Surrogate-model predictions

compound & space group & system & functional & result \\
\hline
m-hafnium oxide & - & molybdenum on the hafnium site paired with zirconium on the hafnium site & ML-estimated HSE06 & binding energy (positive means attraction) for (Mo_Hf-Zr_Hf) (q = +1) from Mo_Hf (q = +1) + Zr_Hf (q = 0) -0.02 eV \\
low quartz (silica) & - & carbon in an interstitial position paired with an oxygen interstitial & surrogate HSE06 & binding energy (positive means attraction) for (C_i-O_i) (q = 0) from C_i (q = 0) + O_i (q = 0) 4.18 eV \\
diamond cubic Si & Fd-3m & Ag on Si's site next to Lu on Si's site & estimated HSE06 & binding energy (positive means attraction) for (Ag_Si-Lu_Si) (q = -1) from Ag_Si (q = 0) + Lu_Si (q = -1) 1.3 eV \\